Surrogate-model predictions

Ga-terminated 211 MAX-type Ti2GaC(0001)–Pb(001) interface by estimated r²SCAN+rVV10 (remark: this method has passed no lab check, and failed one on pairs that react) => work of separation 1.24 J/m²
film of TaSi2(0001) on cubic CdS(100) by estimated r²SCAN+rVV10 (remark: this method failed a lab check: work of separation) => work of separation 1.77 J/m²
film of Zr3O(0001) on AlPO4(0001) by estimated r²SCAN+rVV10 (remark: this method failed a lab check: work of separation) => work of separation 2.45 J/m²
film of LuIr2(111) on ScB12(111) by estimated r²SCAN+rVV10 => work of separation 5.97 J/m²
R32 Ni3S2(21-31) on I4/mmm La2O2Te(103) by estimated r²SCAN+rVV10 (remark: this method failed a lab check: work of separation) => work of separation 0.72 J/m²
film of AcH2(111) on PdSi(011) by estimated r²SCAN+rVV10 => work of separation 2 J/m²
scheelite-type SrMoO4(001)–Ir(111) interface by estimated r²SCAN+rVV10 (remark: this method failed a lab check: a work of adhesion's change between two substrates) => work of separation 0.83 J/m²
film of Au(110) on TaSi2(10-10) by estimated r²SCAN+rVV10 => work of separation 3.12 J/m²
film of CoSi2(111) on TaTe2(20-1) by estimated r²SCAN+rVV10 => work of separation 0.66 J/m²
film of VB2(10-11) on MgSe(100) by estimated r²SCAN+rVV10 (remark: this method failed a lab check: work of separation) => work of separation 0.8 J/m²
Pm-3m ThRh3(100) on I-42d CuGaTe2(110) by estimated r²SCAN+rVV10 (remark: this method failed a lab check: work of separation) => work of separation 2.84 J/m²
film of Ba2BiSbO6(01-12) on KMnF3(100) by estimated r²SCAN+rVV10 => work of separation 1.44 J/m²
film of Cs2P3(001) on InSe(0001) (P-6m2) by estimated r²SCAN+rVV10 => work of separation 0.23 J/m²
Cu(111) on ZrO2(111) (baddeleyite structure) by estimated r²SCAN+rVV10 (remark: this method failed a lab check: a work of adhesion's change between two substrates) => work of separation 0.99 J/m²
film of CoAl(100) on LaYO3(100) by estimated r²SCAN+rVV10 (remark: this method failed a lab check: work of separation) => work of separation 2.35 J/m²
I4/mmm TaNi2(112) on I23 Bi12SiO20(100) by estimated r²SCAN+rVV10 (remark: this method failed a lab check: work of separation) => work of separation 2.55 J/m²
film of Au(100) on GaP(110) by estimated r²SCAN+rVV10 (remark: this method failed a lab check: work of separation) => work of separation 1.52 J/m²
film of FeCo(110) on Hf(10-10) by estimated r²SCAN+rVV10 => work of separation 4.32 J/m²
film of Al(100) on PtGe(001) by estimated r²SCAN+rVV10 => work of separation 2.27 J/m²
film of LaH2(111) on KLaTe2(10-14) by estimated r²SCAN+rVV10 (remark: this method failed a lab check: work of separation) => work of separation 0.79 J/m²
P63/mcm Nb5N6(0001) on P-6m2 TaN(11-20) by estimated r²SCAN+rVV10 => work of separation 2.2 J/m²
film of Ni3C(01-12) on NaI(110) by estimated r²SCAN+rVV10 (remark: this method failed a lab check: work of separation) => work of separation 0.98 J/m²
film of SrHg(111) on Sb2Te3(0001) by estimated r²SCAN+rVV10 (remark: this method failed a lab check: work of separation) => work of separation 0.97 J/m²
film of Ac(110) on Ba2Nb5O9(001) by estimated r²SCAN+rVV10 => work of separation 2.18 J/m²